Surrogate-model predictions

ML-estimated HSE06 predicts that the nearest-neighbour configuration of a vacancy on the In sublattice and the Ag-on-Ga substitution in InGaZnO4 [P2/m] (an ordered alloy) (remark: shallow levels aren't counted) has a transition level above valence band (-1/-3) of 1.76 eV. ML-HSE06 predicts that Ga on the Zr site paired with an In_Zr substitution in monoclinic ZrO2 (remark: shallow levels aren't counted) has a +1/0 ionization level above the VBM of 0.42 eV. ML-estimated HSE06 gives interstitial Co beside Na on the Hf site in HfSiO4 [I41/amd] (remark: shallow levels aren't counted) a +1/0 level relative to the VBM of 1.37 eV. surrogate HSE06 predicts that the nearest-neighbour pair of S on the C sublattice and the Cl-on-C substitution in 4H-SiC (remark: shallow levels aren't counted) has a ε(+1/0) above the valence band maximum of 2.89 eV. ML-estimated HSE06 gives a nearest-neighbor pair of interstitial Cr and a Mg atom occupying an Al site in wurtzite AlN (remark: shallow levels aren't counted) a ε(0/-1) − E_V of 4.52 eV. surrogate HSE06 predicts that Zr on the Sn sublattice adjacent to In substituting for Sn in rutile SnO2 [P42/mnm] (remark: shallow levels aren't counted) has a (+1/0) level measured from the valence band maximum of 0.24 eV. ML-HSE06 predicts that Zr substituting for C in the first coordination shell of interstitial K in diamond (remark: shallow levels aren't counted) has a transition level above valence band (+1/-1) of 5.13 eV. ML-estimated HSE06 predicts that Ga on the Al sublattice paired with La occupying one Al site at nearest-neighbour distance in α-Al2O3 (remark: shallow levels aren't counted) has a transition level above valence band (+1/0) of 0.87 eV. ML-estimated HSE06 gives Mg on Hf's site next to Mo on Hf's site in monoclinic HfO2 (remark: shallow levels aren't counted) a +2/0 ionization level above the VBM of 0.87 eV. ML-estimated HSE06 gives the nearest-neighbour configuration of Hf at a site normally held by Ga and a single Ta atom replacing Ga in β-Ga2O3 (remark: shallow levels aren't counted) a +2/+1 level relative to the VBM of 3.41 eV. ML-HSE06 predicts that the Ge_Hf-Si_Hf complex in Hf0.5Zr0.5O2 in hafnia's polar orthorhombic form, with Hf and Zr in alternate (001) planes (remark: shallow levels aren't counted) has a 0/-2 ionization level above the VBM of 4.2 eV. ML-predicted HSE06 gives a Be_Si substitution paired with the Si vacancy in beta-Si3N4 [P63/m] (remark: shallow levels aren't counted) a E(-5/-6) − E_VBM of 4.27 eV. ML-HSE06 predicts that In at a site normally held by Ga directly beside the Cu interstitial in α-GaN (remark: shallow levels aren't counted) has a ε(+1/-1) referenced to the valence band edge of 3.11 eV. ML-HSE06 gives the Te-on-O substitution adjacent to an empty O lattice site in wurtzite BeO (remark: shallow levels aren't counted) a transition level above valence band (-1/-2) of 7.88 eV. ML-estimated HSE06 predicts that one Cu atom in place of a host Y atom next to a vacancy on the Y sublattice in cubic Y2O3 [Ia-3] (remark: shallow levels aren't counted) has a thermodynamic -4/-5 level above the valence band of 3.73 eV. ML-estimated HSE06 gives the first-neighbour pair formed by an extra Be atom between lattice sites and the O vacancy in low quartz (SiO2) (remark: shallow levels aren't counted) a +4/+2 level relative to the VBM of 1 eV.